Surrogate-model predictions

{"formula": "hexagonal Pt2Ge(10-10) grown on cubic V3Sb(100)", "xc": "ML-r2SCAN+rVV10", "interfacial work of separation [J/m2]": 4.32}
{"formula": "cubic YSe(100) grown on cubic VFeSb(100)", "xc": "ML-r2SCAN+rVV10", "remark": "this method failed a lab check: work of separation", "interfacial work of separation [J/m2]": 2.2}
{"formula": "hexagonal Ru(0001) grown on hexagonal MoP(10-11)", "xc": "ML-r2SCAN+rVV10", "interfacial work of separation [J/m2]": 4.57}
{"formula": "tetragonal Ta5Si3(110) grown on cubic antiperovskite Sr3BiN(110)", "xc": "ML-r2SCAN+rVV10", "remark": "this method failed a lab check: work of separation", "interfacial work of separation [J/m2]": 1.86}
{"formula": "Ni(111) on top of ζ-Fe2N-type V2C(111)", "xc": "ML-r2SCAN+rVV10", "remark": "this method has passed no lab check, and failed one on pairs that react", "interfacial work of separation [J/m2]": 3.93}
{"formula": "Fm-3m Pb(100) on Fm-3m Rh(100)", "xc": "ML-r2SCAN+rVV10", "interfacial work of separation [J/m2]": 2.87}
{"formula": "Fm-3m MgSe(100) on F-43m InP(100)", "xc": "ML-r2SCAN+rVV10", "interfacial work of separation [J/m2]": 0.51}
{"formula": "face-centered cubic Au(100) grown on hexagonal Pt2Si3(10-10)", "xc": "ML-r2SCAN+rVV10", "interfacial work of separation [J/m2]": 2.34}
{"formula": "I4/mmm Rb2HgO2(101) on Pnma SrCaGe(001)", "xc": "ML-r2SCAN+rVV10", "interfacial work of separation [J/m2]": 0.83}
{"formula": "MgCu2-type HfMo2(100) grown on cubic V3Sn(100)", "xc": "ML-r2SCAN+rVV10", "interfacial work of separation [J/m2]": 4.7}
{"formula": "tetragonal Sr2Nb5O9(001) grown on defect chalcopyrite ZnAl2Te4(100)", "xc": "ML-r2SCAN+rVV10", "remark": "this method failed a lab check: work of separation", "interfacial work of separation [J/m2]": 0.68}
{"formula": "cubic InAs(110) grown on rhombohedral perovskite CsGeI3(11-20)", "xc": "ML-r2SCAN+rVV10", "interfacial work of separation [J/m2]": 0.32}
{"formula": "Cmcm LaRh(001) on Fm-3m PtIn2(111)", "xc": "ML-r2SCAN+rVV10", "interfacial work of separation [J/m2]": 1.82}
{"formula": "Pnma Ni2Ge(100) on Fm-3m TbAs(100)", "xc": "ML-r2SCAN+rVV10", "interfacial work of separation [J/m2]": 1.68}
{"formula": "orthorhombic Sr2Ta2O7(010) grown on rock-salt NiO(100)", "xc": "ML-r2SCAN+rVV10", "interfacial work of separation [J/m2]": 1.17}
{"formula": "Pm-3m TbZn(100) on Fm-3m Cu(100)", "xc": "ML-r2SCAN+rVV10", "interfacial work of separation [J/m2]": 3.34}